Properties predicted by machine learning (not calculations):

We ran ML-DFT-r2SCAN on monoclinic K3TlP4F16 (No. 5) and found that its mean electron mass is 2.64 electron masses.

We ran ML-r2SCAN+U on monoclinic NaVO2 (No. 12) and found that its mean electron mass is 3.6 electron masses.

We ran ML-r2SCAN+rVV10 on triclinic C11H11ClO4 (No. 2) and found that its mean electron mass is 7.0 electron masses.

When monoclinic KGd2TaO6 (No. 12) is calculated with ML-DFT-r2SCAN, the mean electron mass is 3.3 electron masses.

When Rb3SmP2S8 (P21) is calculated with ML-r2SCAN+rVV10, the mean electron mass is 1.05 electron masses.

When triclinic Dy14TiV2As6Se16 (No. 2) is calculated with ML-DFT-r2SCAN, the mean electron mass is 1.54 electron masses.

We ran ML-r2SCAN+rVV10 on rhombohedral Rb4La3CeS8 (No. 166) and found that its mean electron mass is 1.42 electron masses.

When triclinic Sc2Mn2GaNiO9 (No. 1) is calculated with ML-r2SCAN+U, the mean electron mass is 2.14 electron masses.